A machine-learned model estimated all of the following values to approximate the stated functional; they are not calculations or measurements. Some random noise has been added.

This section concerns the La(111)-on-Hf-terminated orthorhombic perovskite-structured SrHfO₃(010) interface carrying H at 2.33 monolayer coverage (remark: not checked against measurements), whose separation energy per unit area (after relaxation, impurity kept on the side that minimizes the energy) in estimated r²SCAN is 1.09 J/m².
For an interface holding an amount of O equivalent to 0.92 ML between Pd(111) and rock salt-structured TiN(110) (remark: not checked against measurements), we find the estimated r²SCAN work of adhesion (energy per area to part the interface into relaxed surfaces, leaving the impurity where the energy is lower) to be 0.55 J/m².
For the CuAu(101)/monoclinic tungsten trioxide-structured WO₃(001) stack with 6.5 atoms/nm² of S between the layers (remark: not checked against measurements), the estimated r²SCAN relaxed separation energy per unit area is 0.06 J/m².
As for the W(110)/FeSi-structured RhSi(001) interface with Si at an areal density of 10.3 nm^-2 (remark: not checked against measurements), the work of adhesion (energy per area to part the interface into relaxed surfaces, leaving the impurity where the energy is lower) with estimated r²SCAN comes out at about 1.9 J/m².
